The numbers that follow are not calculations or measurements: all are machine-learned estimates of what the specified method would give. Some random noise has been added.

Result for the defect in α-Ge made by adding an extra Zr atom between lattice sites to the vacancy-centred N2V cluster, ML-predicted hybrid DFT (HSE06) level, incremental binding energy (separate cluster and interstitial minus the combined complex, all neutral): 5.07 eV.
Property: neutral-pair binding energy; system: single-layer WS2 with the Zr-on-W substitution sitting right next to Bi at a site normally held by S; ML-predicted hybrid DFT (HSE06) value: 0.5 eV.
Going by ML-predicted DFT (r2SCAN), the minimum segregation energy (interface minus semiconductor interior, at the most favourable site) for P at a site normally held by Si at the plane of contact between NiGe and Si(001) (remark: an idealized interface) should be about -0.8 eV.
The ML-predicted hybrid DFT (HSE06) incremental interstitial binding energy for interstitial Cu held at a monovacancy with three Sb substituted in its first shell in Ge (remark: all defects neutral) is 2.73 eV.
Q: What is the ML-predicted hybrid DFT (HSE06) pair binding energy (energy released on pairing) for neutral defects for Ba on Si's site next to Mn on Si's site in diamond cubic Si (Fd-3m)? A: about 1.9 eV.
According to ML-predicted hybrid DFT (HSE06), the binding energy of the complex for neutral defects (energy released on pairing) for a defect pair of a substitutional boron atom and a substitutional cadmium atom in Si equals 0.46 eV.
We consider the C interstitial bound to the vacancy-dopant cluster Bi3V in Si-I, for which the ML-predicted hybrid DFT (HSE06) attachment energy (one extra neutral interstitial joining a neutral cluster, positive if bound) is 1.5 eV.
Within the ML-predicted DFT (r2SCAN) approximation, the best-site segregation energy for one Fe atom in an interstitial position at the buried interface of Ti2Pd-covered Ge(110) (remark: an idealized interface) takes the value -3.6 eV.
Within ML-predicted hybrid DFT (HSE06), the total binding energy (neutral cluster relative to all its separate neutral parts, positive if bound) for a dopant-vacancy complex of composition Ge2Sn2V in diamond cubic Si comes to 2.8 eV.
The ML-predicted DFT (r2SCAN) prediction for the segregation energy per atom (most stable interface position minus a position inside the semiconductor) of the Sb_Si substitutional defect at the interface between YIn3 and Si(001) (remark: an idealized interface) is -1.58 eV.
For a system consisting of a complex of a vanadium dopant on a Si site and a Br dopant on a Ge site in zinc-blende Si0.5Ge0.5 (ordered alloy), the ML-predicted hybrid DFT (HSE06) complex binding energy (positive if bound) for neutral pair from neutral constituents is 1.75 eV.
Question: For Pb(111) in contact with B-terminated TaB2(0001) (aluminium diboride type) across an interface containing 9.4 Cl atoms per square nanometre (remark: not checked against measurements), what is the relaxed adhesion energy (work per area to split the interface, minimized over which surface keeps the impurity) in ML-predicted DFT (r2SCAN)? Answer: 0.05 J/m².
